Surrogate-model predictions

| formula | theory | remark | work of separation [J/m²] |
|---|---|---|---|
| I4/mcm BaTe2(101) on Fm-3m AgCl(100) | ML-predicted r²SCAN+rVV10 | - | 0.8 |
| CdO(100) covered by ZrSi(111) | ML-predicted r²SCAN+rVV10 | this method failed a lab check: work of separation | 1.8 |
| NbAs(103) covered by ZrTe2(0001) | ML-predicted r²SCAN+rVV10 | - | 0.5 |
| Mg2PN3(100) covered by Nb(100) | ML-predicted r²SCAN+rVV10 | this method failed a lab check: work of separation | 1.9 |
| CuAu(101) on Ti5Si3(10−10) | ML-predicted r²SCAN+rVV10 | this method has passed no lab check, and failed one on pairs that react | 3.4 |
| Cu2GeTe3(010) covered by Ta2N(10-10) | ML-predicted r²SCAN+rVV10 | - | 2.2 |
| La2BiO2(103) covered by Ag(110) | ML-predicted r²SCAN+rVV10 | - | 1.1 |
| CuInTe2(110) covered by RbCaF3(110) | ML-predicted r²SCAN+rVV10 | - | 0.6 |